## Sr2MgTeO6 (C2/m), F on O's site
ML-HSE06 hybrid DFT results
remark: further charges may be stable
E(+/0) - E_VBM: 3.69 eV

## LaNbO4 (I41/amd), interstitial O
ML-r²SCAN with HSE06 band edges results
remark: further charges may be stable
E(+/0) - E_VBM: 0.87 eV

## Er3NdS6 (No. 11), sulfur-on-erbium antisite defect (S_Er)
ML-HSE06 hybrid DFT results
remark: further charges may be stable; 4f levels left out
E(+/0) - E_VBM: 0.70 eV

## ZnBa2O3 (No. 62), barium self-interstitial (Ba_i)
ML-r²SCAN with HSE06 band edges results
remark: further charges may be stable
E(+/0) - E_VBM: 3.93 eV

## SnBeAsP (No. 24), aluminum substitutional on beryllium (Al_Be)
ML-r²SCAN with HSE06 band edges results
remark: further charges may be stable
E(+/0) - E_VBM: 1.33 eV

## ordered AlAs0.25P0.75 (No. 38), tellurium substitutional on phosphorus (Te_P)
ML-r²SCAN+rVV10 with HSE06 band edges results
remark: further charges may be stable
E(+/0) - E_VBM: 1.94 eV

## zinc metastannate (No. 161), chromium substitutional on tin (Cr_Sn)
ML-HSE06 hybrid DFT results
remark: further charges may be stable
E(+/0) - E_VBM: 0.95 eV

## magnesium scandium selenide (No. 122), selenium-on-scandium antisite defect (Se_Sc)
ML-r²SCAN with HSE06 band edges results
remark: further charges may be stable
E(+/0) - E_VBM: 0.71 eV

## SnPt2S6 (No. 12), fluorine substitutional on sulfur (F_S)
ML-r²SCAN+rVV10 with HSE06 band edges results
remark: further charges may be stable
E(+/0) - E_VBM: 1.04 eV

## Tl2SiSe (No. 122), lead substitutional on thallium (Pb_Tl)
ML-r²SCAN with HSE06 band edges results
remark: further charges may be stable
E(+/0) - E_VBM: 0.51 eV

## FeSr2SbO6 (No. 225), tin substitutional on iron (Sn_Fe)
ML-HSE06 hybrid DFT results
remark: further charges may be stable
E(+/0) - E_VBM: 3.36 eV

## HgCu2GeS4 (No. 121), lanthanum substitutional on mercury (La_Hg)
ML-DD-RSH-CAM results
remark: further charges may be stable
E(+/0) - E_VBM: 1.50 eV

## Sc3O4Cl (Cmcm), Cl on O's site
ML-DD-RSH-CAM results
remark: further charges may be stable
E(+/0) - E_VBM: 6.13 eV

## TiZnAg2Te4 (No. 121), silver self-interstitial (Ag_i)
ML-HSE06 hybrid DFT results
remark: further charges may be stable
E(+/0) - E_VBM: 0.94 eV

## cadmium arsenate (No. 14), indium substitutional on cadmium (In_Cd)
ML-r²SCAN with HSE06 band edges results
remark: further charges may be stable
E(+/0) - E_VBM: 3.47 eV

## indium tantalate (No. 14), tantalum self-interstitial (Ta_i)
ML-r²SCAN with HSE06 band edges results
remark: further charges may be stable
E(+/0) - E_VBM: 3.87 eV

## Zr2CaTeO8 (No. 65), niobium substitutional on zirconium (Nb_Zr)
ML-r²SCAN with HSE06 band edges results
remark: further charges may be stable
E(+/0) - E_VBM: 3.02 eV

## Ca2SrO3 (No. 164), chlorine substitutional on oxygen (Cl_O)
ML-HSE06 hybrid DFT results
remark: further charges may be stable
E(+/0) - E_VBM: 5.06 eV

## zirconia (No. 14), fluorine substitutional on oxygen (F_O)
ML-DD-RSH-CAM results
remark: further charges may be stable
E(+/0) - E_VBM: 5.84 eV

## Nb3Bi7O18 (No. 1), chromium substitutional on niobium (Cr_Nb)
ML-r²SCAN with HSE06 band edges results
remark: further charges may be stable
E(+/0) - E_VBM: 0.96 eV

## chalcopyrite magnesium germanium arsenide, tellurium substitutional on arsenic (Te_As)
ML-r²SCAN with HSE06 band edges results
remark: further charges may be stable
E(+/0) - E_VBM: 1.28 eV

## Sn2CdBeP4 (No. 82), tin-on-cadmium antisite defect (Sn_Cd)
ML-HSE06 hybrid DFT results
remark: further charges may be stable
E(+/0) - E_VBM: 1.41 eV

## MoSc22YSe24S24 (No. 1), scandium-on-selenium antisite defect (Sc_Se)
ML-r²SCAN+rVV10 with HSE06 band edges results
remark: further charges may be stable
E(+/0) - E_VBM: 1.19 eV

## Zn2SrO3 (No. 71), fluorine substitutional on oxygen (F_O)
ML-r²SCAN with HSE06 band edges results
remark: further charges may be stable
E(+/0) - E_VBM: 2.98 eV

## Sr4Mg2HgW2O13 (C2/m), interstitial H
ML-r²SCAN with HSE06 band edges results
remark: further charges may be stable
E(+/0) - E_VBM: 3.31 eV

## AlCd2AgS4 (No. 31), sulfur-on-silver antisite defect (S_Ag)
ML-HSE06 hybrid DFT results
remark: further charges may be stable
E(+/0) - E_VBM: 0.83 eV

## GaS3 (No. 2), nitrogen substitutional on sulfur (N_S)
ML-HSE06 hybrid DFT results
remark: further charges may be stable
E(+/0) - E_VBM: 0.50 eV

## calcium indium sulfide (No. 66), indium-on-calcium antisite defect (In_Ca)
ML-r²SCAN with HSE06 band edges results
remark: further charges may be stable
E(+/0) - E_VBM: 1.54 eV

## Zn2Cd3Se5 (I-4m2), Tb on Cd's site
ML-DD-RSH-CAM results
remark: further charges may be stable; 4f levels left out
E(+/0) - E_VBM: 2.25 eV

## WK4O5 (No. 2), fluorine substitutional on oxygen (F_O)
ML-HSE06 hybrid DFT results
remark: further charges may be stable
E(+/0) - E_VBM: 3.78 eV

## Tm2Te5O13 (P-1), interstitial Tm
ML-DD-RSH-CAM results
remark: further charges may be stable; 4f levels left out
E(+/0) - E_VBM: 3.69 eV

## AlCd2AgTe4 (No. 121), palladium substitutional on aluminum (Pd_Al)
ML-HSE06 hybrid DFT results
remark: further charges may be stable
E(+/0) - E_VBM: 0.06 eV